Estimated by a model fitted to DFT

CuInS2(110) covered by HoTl(100) by ML-predicted r²SCAN+rVV10 (remark: this method failed a lab check: work of separation) → ideal work of separation 2.5 J/m²
Ag2BaS2(0001) covered by Ni3C(01-12) by ML-predicted r²SCAN+rVV10 (remark: this method failed a lab check: work of separation) → ideal work of separation 2.13 J/m²
SrP(10-10) covered by Ta2Se3(10-1) by ML-predicted r²SCAN+rVV10 (remark: this method failed a lab check: work of separation) → ideal work of separation 0.89 J/m²
HfO2(010) [Pbca] covered by Al(110) by ML-predicted r²SCAN+rVV10 (remark: this method failed a lab check: work of separation) → ideal work of separation 1.61 J/m²
interface between Zr(0001) and tungsten carbide-type MoC(10−11) by ML-predicted r²SCAN+rVV10 (remark: this method has passed no lab check, and failed one on pairs that react) → ideal work of separation 4.37 J/m²
Fm-3m Ag(110) on Pm-3m Ti3AlN(100) by ML-predicted r²SCAN+rVV10 → ideal work of separation 2.4 J/m²
BaPd(010) covered by Ta2AlC(0001) by ML-predicted r²SCAN+rVV10 → ideal work of separation 1.63 J/m²
Ba2ZrO4(001) covered by rhombohedral CuAlO2(01-12) by ML-predicted r²SCAN+rVV10 → ideal work of separation 0.98 J/m²
interface between Ga(010) and HfO2(111) (baddeleyite type) by ML-predicted r²SCAN+rVV10 (remark: this method failed a lab check: a work of adhesion's change between two substrates) → ideal work of separation 0.67 J/m²
MnIr(112) covered by Sr(0001) by ML-predicted r²SCAN+rVV10 → ideal work of separation 2.55 J/m²
Fm-3m Ag(111) on I-42d CuAlS2(110) by ML-predicted r²SCAN+rVV10 (remark: this method failed a lab check: work of separation) → ideal work of separation 0.87 J/m²
Ge4As2Te7(0001) covered by VB2(10-12) by ML-predicted r²SCAN+rVV10 (remark: this method failed a lab check: work of separation) → ideal work of separation 1.9 J/m²
LaSF(001) covered by Zr(10-11) by ML-predicted r²SCAN+rVV10 (remark: this method failed a lab check: work of separation) → ideal work of separation 2.07 J/m²
ε-GaSe(0001) covered by KCl(100) by ML-predicted r²SCAN+rVV10 → ideal work of separation 0.2 J/m²
Ag2GeS3(100) covered by 1T'-MoTe2(001) by ML-predicted r²SCAN+rVV10 (remark: this method failed a lab check: work of separation) → ideal work of separation 0.32 J/m²
Au(001) on NbN(001) (rock salt structure) by ML-predicted r²SCAN+rVV10 (remark: this method has passed no lab check, and failed one on pairs that react) → ideal work of separation 1.95 J/m²
KLaO2(10-14) covered by CoPt(100) by ML-predicted r²SCAN+rVV10 (remark: this method failed a lab check: work of separation) → ideal work of separation 1.59 J/m²
Fm-3m TiN(100) on Pbcm CaNb2O4(100) by ML-predicted r²SCAN+rVV10 (remark: this method failed a lab check: work of separation) → ideal work of separation 1.42 J/m²
interface between Zn(0001) and FeSi-type RhSi(001) by ML-predicted r²SCAN+rVV10 (remark: this method has passed no lab check, and failed one on pairs that react) → ideal work of separation 1.82 J/m²
CaI2(0001) covered by V3Ge(111) by ML-predicted r²SCAN+rVV10 (remark: this method failed a lab check: work of separation) → ideal work of separation 0.43 J/m²
La(001) on BN(0001) (layered boron nitride structure) by ML-predicted r²SCAN+rVV10 (remark: this method failed its lab check) → ideal work of separation 0.31 J/m²
Pm-3m CoGa(110) on P63/mmc PtSn(10-10) by ML-predicted r²SCAN+rVV10 → ideal work of separation 2.11 J/m²
Pm-3n Nb3Pt(110) on I41/a CaZnF4(001) by ML-predicted r²SCAN+rVV10 (remark: this method failed a lab check: work of separation) → ideal work of separation 1.79 J/m²
P4/nmm PaAs2(001) on P63/mmc MoS2(0001) by ML-predicted r²SCAN+rVV10 (remark: this method failed a lab check: work of separation) → ideal work of separation 0.46 J/m²